Crystal & Space group & System & Method & Remark & Result \\
\hline
arsenic-antimony glass (53 at.% As and 47 at.% Sb) & - & - & ML-r²SCAN+D3 & a learned potential made the glass & estimated E$_{gap}$ (excl. tail states) 1.1 eV \\
Ag$_{2}$TeS$_{2}$(11$\bar{1}$) surface & C2/m, monoclinic & - & ML-r²SCAN+rVV10 & - & surface formation energy 0.4 J m⁻² \\
YDy$_{3}$O$_{6}$ & P2$_{1}$/m, monoclinic & Dy and Y on each other's sites, charge: 0 & ML-r²SCAN & - & antisite pair formation energy (nearby sites) 0.2 eV \\
BaCaMnS3 & Pnma & - & ML-r²SCAN+rVV10 & - & effective mass (holes) 5 m_0 \\
CuPt2S4 & P2/m & N on S's site, in the growth that favours it most & ML-r²SCAN with HSE06 band edges & further charges may be stable & formation energy with the Fermi level at midgap 3.7 eV \\
RbNa$_{2}$RhH$_{6}$ & P$\bar{3}$m1, trigonal & temperature: 300 K & ML-r²SCAN & - & lattice thermal conductivity κ$_{l}$ in the absence of isotopic disorder 4 W/(m K) \\
amorphous As27B7Se46S20 & - & - & ML-r²SCAN+rVV10 & a learned potential made the glass & modulus of elasticity in tension 14 GPa \\
ordered ZrSe$_{0.5}$S$_{1.5}$(201) surface & C2/m, monoclinic & from the bulk band edges & ML-HSE06 & - & IP 6.6 eV \\
In0.3125Ga0.6875As0.3125Sb0.6875/AlAs0.375Sb0.625 on GaSb(001) & - & - & ML-HSE06 + spin-orbit coupling & this method failed a lab check & conduction band step from In$_{0.3125}$Ga$_{0.6875}$As$_{0.3125}$Sb$_{0.6875}$ to AlAs$_{0.375}$Sb$_{0.625}$ 0.6 eV \\
Si$_{21.7}$B$_{14.1}$Al$_{6.8}$O$_{22.4}$N$_{35}$ glass & - & - & ML-r²SCAN+rVV10 & a learned potential made the glass & modulus of elasticity in tension 157 GPa \\
Cs$_{8}$Sn$_{2}$Pd$_{3}$ICl$_{23}$ & P1, triclinic & - & ML-r²SCAN and r²SCAN+rVV10 & - & static relative permittivity 6.3 \\
a-ZrO$_{2}$ covered by BiLa & - & - & ML-r²SCAN & a learned potential made the glass; this method failed a lab check & effective gate work function φ$_{m}$,eff 3.5 eV \\
Ce2Th10Si13Ru3 & Ibam & - & ML-r²SCAN & - & bulk modulus 105 GPa \\
Al$_{2}$RuO$_{5}$ & P$\bar{3}$m1, trigonal & - & ML-HSE06 & - & estimated band gap 1.3 eV \\
Ir(001) on Si-ended La2SiO5(010) (X1 oxyorthosilicate structure) & - & - & ML-r²SCAN+rVV10 with HSE06 band edges & - & n-type barrier height 2.9 eV \\
CsK$_{2}$Rb$_{3}$Ag$_{3}$H$_{9}$ & P2$_{1}$/m, monoclinic & - & ML-r²SCAN & - & formation enthalpy -0.2 eV atom⁻¹ \\
ordered Cd$_{0.25}$Zn$_{0.75}$Se(102) surface & I$\bar{4}$2m, tetragonal & - & ML-r²SCAN+rVV10 & - & surface formation energy 0.5 J m⁻² \\
a-Al$_{2}$O$_{3}$ covered by crystalline Ti$_{3}$Tl & - & - & ML-r²SCAN & a learned potential made the glass; this method failed a lab check & effective gate work function φ$_{m}$,eff 3.8 eV \\
Ni$_{4}$Cu$_{3}$Sn & R$\bar{3}$m, rhombohedral & - & ML-r²SCAN & - & shear modulus G 57 GPa \\
Ru$_{3}$AuAl$_{4}$(111) surface & Pmmm, orthorhombic & - & ML-RPBE & - & E$_{ads}$(H) from RPBE -0.5 eV \\
InAs$_{1-x}$P$_{x}$ (x = 0.5625)/In$_{0.625}$Ga$_{0.375}$As$_{0.125}$P$_{0.875}$ heterostructure on a (001) InP substrate & - & - & ML-HSE06 + spin-orbit coupling & this method failed a lab check & valence band step from In$_{0.625}$Ga$_{0.375}$As$_{0.125}$P$_{0.875}$ to InAs$_{0.4375}$P$_{0.5625}$ 0.1 eV \\
non-crystalline cobalt-iron-yttrium-silicon (50 at.% Co, 25 at.% Fe, 19 at.% Y and 6 at.% Si) & - & - & ML-r²SCAN & a learned potential made the glass & formation energy relative to the pure elements 0.0 eV atom⁻¹ \\
tantalum-boron-carbon-nitrogen glass (40 at.% Ta, 35 at.% B, 11 at.% C and 14 at.% N, 2.275 g/cc) & - & - & ML-r²SCAN+rVV10 & a learned potential made the glass & modulus of elasticity in tension 271 GPa \\
V$_{2}$BC & Cmcm, orthorhombic & - & ML-r²SCAN & - & electrical resistivity at 300 K 29 uOhm cm \\
indium-germanium-tellurium glass (6 at.% In, 42 at.% Ge and 52 at.% Te) & - & - & ML-r²SCAN with HSE06's shift & a learned potential made the glass; this method failed a lab check & estimated optical gap E$_{opt}$ from Tauc extrapolation 0.4 eV \\
Sc$_{2}$HfN$_{3}$(10$\bar{1}$2) surface & P6$_{3}$/mmc, hexagonal & - & ML-r²SCAN & - & surface formation energy 2.1 J m⁻² \\
F-43m TaRuSb(110) on Cmc21 Cs2Se3(100) & - & - & ML-r²SCAN+rVV10 & this method failed a lab check & ideal work of separation (W$_{sep}$) 1.4 J m⁻² \\
RbTcF$_{6}$ & P$\bar{1}$, triclinic & - & ML-r²SCAN & - & formation enthalpy -2.6 eV atom⁻¹ \\
K$_{4}$HfO$_{4}$ & P$\bar{1}$, triclinic & - & ML-r²SCAN & - & bulk modulus 37 GPa \\
Ti$_{3}$NbSb$_{2}$N$_{2}$ & P3m1, trigonal & - & ML-r²SCAN & - & ω$_{p}$ 4.5 eV \\
film of ZrRu on Si(110), with interfacial Se & - & - & ML-r²SCAN with HSE06 band edges & this method failed a lab check & n-type barrier height 0.3 eV \\
MgSc2HfTe6 & P-31m & - & ML-r²SCAN+rVV10 & - & shear modulus G 24 GPa \\